Neural-network predictions for possibly hypothetical materials

MnP2O6 (manganese(II) metaphosphate) (No. 12), (001) slab, from the bulk band edges by ML-r2SCAN+U => E_vac − E_VBM 6.1 eV
ZrGeO4 (I41md), (110) surface, from the bulk band edges by ML-HSE06 hybrid DFT => E_vac − E_VBM 8.7 eV
TlCu3Ti2Se5 (Cmcm) by ML-r2SCAN+rVV10 => Tr(κ_L)/3 of the isotopically pure material at room temperature (BTE, r2SCAN functional) 1.0 W/m-K
YScIr (No. 189), (10-10) slab by an ML model of the study of adsorption in HSE06+D4 (starting from r2SCAN's structures) => CO adsorption energy (HSE06+D4) -2.7 eV
TiSe4 (C2/c), (001) surface, from the bulk band edges by ML-r2SCAN+rVV10 => E_vac − E_VBM 5.0 eV
GePN3 (No. 9), at T = 300 K by ML-r2SCAN meta-GGA => isotopically pure κ_ph 51 W/m-K
a-Si23Te39Se38 by ML-r2SCAN meta-GGA (remark: a learned potential made the glass) => total dielectric constant (electronic + ionic) 10
Ti (titanium) (No. 194), S in dilute solid solution by ML-r2SCAN meta-GGA => solution energy E_sol (elemental solute reference) -1.3 eV